Machine-learning estimates, not calculations

Calculations on Re on Hf's site next to interstitial C in monoclinic HfO2 (P21/c) with ML-estimated hybrid DFT (HSE06) yield a complex binding energy for Re_Hf^× + C_i′′ ⇌ (Re_Hf–C_i)′′ (positive = bound) of 1.13 eV.
Calculations on the phosphorus-titanium pair (P_In–Ti_In) in bixbyite In2O3 (Ia-3) with surrogate hybrid DFT (HSE06) yield a complex binding energy for P_In^•• + Ti_In^• ⇌ (P_In–Ti_In)^••• (positive = bound) of -0.13 eV.
Calculations on Nb on W's site next to Sr on W's site in 2H-WS2 (P63/mmc) with estimated hybrid DFT (HSE06) yield a complex binding energy for Nb_W′ + Sr_W^× + h⁺ ⇌ (Nb_W–Sr_W)^× (positive = bound) of 0.48 eV.
With surrogate hybrid DFT (HSE06), we obtain for the aluminum-magnesium pair (Al_Ce–Mg_Ce) in ceria (CeO2) (Fm-3m) a complex binding energy for neutral pair from neutral constituents (positive = bound) of 1.13 eV.
With ML-hybrid DFT (HSE06), we obtain for an interstitial sodium atom paired with an interstitial vanadium atom in rutile (TiO2) a complex binding energy for Fermi level at the host's own trapped hole's level (positive = bound) of 0.07 eV.
Calculations on the boron-oxygen pair (B_Hf–O_Hf) in ordered Hf0.5Zr0.5O2 (Pc) (ordered alloy structure) with ML-hybrid DFT (HSE06) yield a complex binding energy for B_Hf′ + O_Hf′′ ⇌ (B_Hf–O_Hf)′′′ (positive = bound) of 0.7 eV.
With ML-estimated hybrid DFT (HSE06), we obtain for the arsenic-iron pair (As_O–Fe_i) in α-quartz SiO2 a complex binding energy for As_O′ + Fe_i^× ⇌ (As_O–Fe_i)′ (positive = bound) of 0.74 eV.
With ML-predicted hybrid DFT (HSE06), we obtain for the tin-manganese pair (Sn_Si–Mn_i) in Si-I a complex binding energy for Sn_Si^× + Mn_i^• ⇌ (Sn_Si–Mn_i)^• (positive = bound) of 0.17 eV.